Estimated by a model fitted to DFT

{"compound": "PtCoO2(01-12) (R-3m) covered by Nb6C5(11-1) (C2/m)", "method": "ML-r2SCAN+rVV10", "ideal work of separation [J/m²]": 3.12}
{"compound": "SrPd2(100) (Fd-3m) covered by Nb(110) (Im-3m)", "method": "ML-r2SCAN+rVV10", "ideal work of separation [J/m²]": 3.19}
{"compound": "Ti2N(111) (P42/mnm) covered by TiAl(001) (P4/mmm)", "method": "ML-r2SCAN+rVV10", "ideal work of separation [J/m²]": 4.83}
{"compound": "AlNbO4(001) (C2/m) covered by RbDyS2(11-20) (R-3m)", "method": "ML-r2SCAN+rVV10", "ideal work of separation [J/m²]": 0.6}
{"compound": "P4/nmm ZrS(001) on C2/m CoGe(100)", "method": "ML-r2SCAN+rVV10", "ideal work of separation [J/m²]": 1.66}
{"compound": "Ir(110) (Fm-3m) covered by ScRh3(100) (Pm-3m)", "method": "ML-r2SCAN+rVV10", "ideal work of separation [J/m²]": 5}
{"compound": "NbP(101) (I41md) covered by Pt2Ge3(100) (Pnma)", "method": "ML-r2SCAN+rVV10", "ideal work of separation [J/m²]": 3.49}
{"compound": "Mg(0001) on NbN(110)", "method": "ML-r2SCAN+rVV10", "remark": "this method has passed no lab check, and failed one on pairs that react", "ideal work of separation [J/m²]": 2.28}
{"compound": "Pd7Se4(010) (P21212) covered by Ti3O(10-11) (P-31c)", "method": "ML-r2SCAN+rVV10", "ideal work of separation [J/m²]": 4.58}
{"compound": "Zr(10-11) (P63/mmc) covered by Rh2P(111) (Fm-3m)", "method": "ML-r2SCAN+rVV10", "ideal work of separation [J/m²]": 3.85}
{"compound": "Pm-3m LaMg(111) on Pm-3m SmRh(110)", "method": "ML-r2SCAN+rVV10", "ideal work of separation [J/m²]": 2.15}
{"compound": "Zr5Te4(110) (I4/m) covered by Ir(100) (Fm-3m)", "method": "ML-r2SCAN+rVV10", "ideal work of separation [J/m²]": 2.93}
{"compound": "CuI(110) (F-43m) covered by Mo5Si3(110) (I4/mcm)", "method": "ML-r2SCAN+rVV10", "remark": "this method failed a lab check: work of separation", "ideal work of separation [J/m²]": 1.54}
{"compound": "PtGe(001) (Pnma) covered by YbSi2(11-21) (P6/mmm)", "method": "ML-r2SCAN+rVV10", "ideal work of separation [J/m²]": 2.09}
{"compound": "Rb2O(111) (Fm-3m) covered by WSi2(101) (I4/mmm)", "method": "ML-r2SCAN+rVV10", "remark": "this method failed a lab check: work of separation", "ideal work of separation [J/m²]": 0.77}
{"compound": "MgAu(100) (Pm-3m) covered by Ni2Ge(100) (Pnma)", "method": "ML-r2SCAN+rVV10", "ideal work of separation [J/m²]": 2.47}
{"compound": "WS2(0001) (P63/mmc) covered by SrAgP(0001) (P63/mmc)", "method": "ML-r2SCAN+rVV10", "ideal work of separation [J/m²]": 0.93}
{"compound": "GaPO4(10-10) (P3121) covered by Al(111) (Fm-3m)", "method": "ML-r2SCAN+rVV10", "remark": "this method failed a lab check: work of separation", "ideal work of separation [J/m²]": 0.79}
{"compound": "Pm-3m FeNi3(111) on R-3m Bi2Te3(0001)", "method": "ML-r2SCAN+rVV10", "remark": "this method failed a lab check: work of separation", "ideal work of separation [J/m²]": 1.45}
{"compound": "Pd(100) (Fm-3m) covered by TiSe2(0001) (P-3m1)", "method": "ML-r2SCAN+rVV10", "ideal work of separation [J/m²]": 1.67}
{"compound": "ZrOS(100) (P213) covered by Ba2ZnO3(001) (C2/c)", "method": "ML-r2SCAN+rVV10", "ideal work of separation [J/m²]": 1.98}
{"compound": "Fm-3m Ir2P(100) on Fm-3m La(100)", "method": "ML-r2SCAN+rVV10", "ideal work of separation [J/m²]": 4.53}
{"compound": "Zr2Si(001) (I4/mcm) covered by PdSi(111) (Pnma)", "method": "ML-r2SCAN+rVV10", "ideal work of separation [J/m²]": 3.87}
{"compound": "Au2O3(110) (Fdd2) covered by FeB(210) (Pnma)", "method": "ML-r2SCAN+rVV10", "remark": "this method failed a lab check: work of separation", "ideal work of separation [J/m²]": 3.95}
{"compound": "La2O2S(0001) (P-3m1) covered by LaAlO3(10-11) (R-3c)", "method": "ML-r2SCAN+rVV10", "ideal work of separation [J/m²]": 0.97}
{"compound": "PrCd(111) (Pm-3m) covered by Co(110) (Fm-3m)", "method": "ML-r2SCAN+rVV10", "ideal work of separation [J/m²]": 3.31}
{"compound": "Fm-3m SrF2(111) on I4/mmm Th2N2Te(101)", "method": "ML-r2SCAN+rVV10", "ideal work of separation [J/m²]": 0.54}
{"compound": "Ag2SO4(011) (Fddd) covered by Sn(100) (I41/amd)", "method": "ML-r2SCAN+rVV10", "remark": "this method failed a lab check: work of separation", "ideal work of separation [J/m²]": 0.89}
{"compound": "Y2C(0001) (R-3m) covered by LuRh2(111) (Fd-3m)", "method": "ML-r2SCAN+rVV10", "ideal work of separation [J/m²]": 3.66}
{"compound": "Bi2Se3(0001) (R-3m) covered by Pb3O4(110) (Pbam)", "method": "ML-r2SCAN+rVV10", "ideal work of separation [J/m²]": 0.27}
{"compound": "RbSmSe2(10-14) (R-3m) covered by NdMg2(110) (Fd-3m)", "method": "ML-r2SCAN+rVV10", "remark": "this method failed a lab check: work of separation", "ideal work of separation [J/m²]": 0.97}
{"compound": "CuS(0001) (P63/mmc) covered by TaO2(100) (P42/mnm)", "method": "ML-r2SCAN+rVV10", "ideal work of separation [J/m²]": 0.52}